Estimated by a model fitted to DFT

Compound & System & Theory & Result \\
\hline
monoclinic ZrO2 & Sb in place of one Zr atom next to a Cu interstitial & ML-predicted HSE06 & Fermi-level-dependent binding energy at the conduction band's bottom 0.28 eV \\
ZB InP & Ga_P-Ti_In pair & surrogate HSE06 & pair binding energy for a Fermi level at the valence band's top -0.06 eV \\